These calculated values have been blurred a little, so none is exact

* monoclinic HfO2 (P21/c), complex of a La_Hf substitution and a F atom at an interstitial site: approximate HSE06 (remark: F_i can rearrange into a lower defect) defect-pair binding energy for La_Hf(-1) + F_i(-1) → La_Hf–F_i(-2) 0.43 eV
* wurtzite GaN, Li substituting for Ga immediately neighbouring the Ca-on-Ga substitution: approximate HSE06 (remark: the host may rearrange around Ca_Ga–Li_Ga(0)) charge-neutral pair binding energy 1.43 eV